Machine-learning estimates for real and hypothetical materials (not simulated directly).

* LaTbGaFe₆B [#82]: ML-r2SCAN wavelength of the dip in reflectivity 512 nm